crystal & space group & theory & remark & result \\
\hline
LuPF4 & No. 12 & ML-r2SCAN+U+rVV10 & without LO-TO splitting & top optical phonon 739 cm-1 \\
Y3GaO6 & No. 36 & ML-HSE & - & electronic permittivity 3.66 \\